Predictions of a model fitted to DFT for known or invented materials (not first-principles results).

We ran ML-r2SCAN on LaGaOTe2(010) (#57) (from the bulk band edges) and found that its electron affinity χ is 4.49 eV.
When K3AsSe3(110) (#198) (from the bulk band edges) is calculated with ML-r²SCAN+rVV10, the electron affinity χ is 1.96 eV.
We ran ML-HSE06 on the (110) surface of Ba4Sr2Ru2PbI24 (P21/c) (from the bulk band edges) and found that its electron affinity χ is 5.43 eV.
We ran ML-HSE06 on Cs4CrS4(201) (#137) (from the bulk band edges) and found that its electron affinity χ is 1.64 eV.
When Sm2Nb3InO12(110) (#109) (from the bulk band edges) is calculated with ML-HSE06 (remark: 4f levels left out), the electron affinity χ is 3.63 eV.
When KBa7Bi2SbTe3(010) (#1) (from the bulk band edges) is calculated with ML-r²SCAN+rVV10, the electron affinity χ is 2.06 eV.
When the (131) surface of Ca4FeSbO8 (Cmmm) (from the bulk band edges) is calculated with ML-HSE06, the electron affinity χ is 1.75 eV.
When Li2PtF6(01-12) (#148) (from the bulk band edges) is calculated with ML-HSE06, the electron affinity χ is 4.91 eV.
We ran ML-r²SCAN+rVV10 on Ba3LiUS6(01-12) (#167) (from the bulk band edges) and found that its electron affinity χ is 2.26 eV.
When Cs2SrCl4(101) (#139) (from the bulk band edges) is calculated with ML-HSE06, the electron affinity χ is 0.85 eV.
We ran ML-HSE06 on the (110) surface of Sr3Ga10SiO20 (C2/m) (from the bulk band edges) and found that its electron affinity χ is 2.99 eV.
When the (110) surface of Li10Ta2Al2O13 (C2/m) (from the bulk band edges) is calculated with ML-r2SCAN, the electron affinity χ is 1.24 eV.
We ran ML-HSE06 on Mg4Sb6N12S(110) (#217) (from the bulk band edges) and found that its electron affinity χ is 3.76 eV.
We ran ML-HSE06 on Ge2N3H(10-10) (#176) (from the bulk band edges) and found that its electron affinity χ is 2.92 eV.
When the (10-2) surface of SrGe4O9 (P-1) (from the bulk band edges) is calculated with ML-HSE06, the electron affinity χ is 3.76 eV.
When Ga12SiC10(10-14) (#166) (from the bulk band edges) is calculated with ML-HSE06, the electron affinity χ is 3.42 eV.
We ran ML-r²SCAN+U on NaCoF3(01-12) (#167) (from the bulk band edges) and found that its electron affinity χ is 2.12 eV.
When PdZnTeI(101) (#24) (from the bulk band edges) is calculated with ML-HSE06, the electron affinity χ is 4.56 eV.
When KAc2Rh2F13(10-12) (#190) (from the bulk band edges) is calculated with ML-HSE06, the electron affinity χ is 3.93 eV.
We ran ML-HSE06 on LaNiBi(111) (#216) (from the bulk band edges) and found that its electron affinity χ is 2.92 eV.
We ran ML-r²SCAN+U on ordered Mg2Si0.5Ge0.5O4(100) (#216) (from the bulk band edges) and found that its electron affinity χ is 4.21 eV.
When ScAlO4(001) (#14) (from the bulk band edges) is calculated with ML-r2SCAN, the electron affinity χ is 2.96 eV.
We ran ML-r2SCAN on Na3P11(11-1) (#8) (from the bulk band edges) and found that its electron affinity χ is 2.61 eV.
We ran ML-HSE06 on Cs3Ta3V2P4O24(111) (#1) (from the bulk band edges) and found that its electron affinity χ is 4.35 eV.